| Compound | Symmetry | Method | Remark | Result |
|---|---|---|---|---|
| amorphous B₀.₆₆Si₀.₃₁Ge₀.₀₃O₁.₆₇ | - | ML-r2SCAN+rVV10 | a learned potential made the glass | density (d) 2.05 g/cm³ |
| Zr₅Ga | P4/mmm, No. 123 | ML-r²SCAN | - | formation energy per atom -0.17 eV/atom |
| Ca₃Al₄P₄ | I-43m, No. 217 | ML-r²SCAN | without LO-TO splitting | highest phonon wavenumber at q = 0 (without LO–TO splitting) 436 cm⁻¹ |
| NdGd3Ge4O14 | R-3m | ML-HSE06, on the structure from r2SCAN | - | high-frequency dielectric constant ε∞ 4.05 |
| amorphous Te₀.₅₄Zr₀.₂₈Sb₀.₁Ge₀.₀₈ | - | ML-r2SCAN+rVV10 | a learned potential made the glass | density (d) 5.71 g/cm³ |
| B₄SrO | P4/nmm, No. 129 | ML-r²SCAN | - | K0 150 GPa |
| amorphous Ge35S31Te28Se6 | - | ML-r2SCAN with HSE06's shift | a learned potential made the glass; this method failed a lab check | predicted Tauc-plot optical bandgap 0.92 eV |
| Si0.71875Ge0.1875Sn0.09375/Ge on Si(001) | - | ML-HSE06 with spin–orbit coupling | this method failed a lab check | valence band discontinuity ΔEv (positive if higher in Si₀.₇₁₈₇₅Ge₀.₁₈₇₅Sn₀.₀₉₃₇₅) -0.50 eV |
| Co(0001)/wurtzite-structured GaN(11−20) interface | - | ML-r2SCAN+rVV10 | this method failed a lab check | ideal work of separation 2.18 J/m^2 |
| Be₈Se₇S | F-43m, No. 216 | ML-r2SCAN+rVV10 | - | K0 84 GPa |
| Cu₇As₈Ru₂Rh₇ | Imma, No. 74 | ML-r²SCAN | - | Drude plasma frequency 2.86 eV |
| crystalline Pd3Mo on amorphous HfO2 with 7 O/nm² between them | - | ML-r²SCAN | a learned potential made the glass | unrelaxed W_sep 2.58 J/m^2 |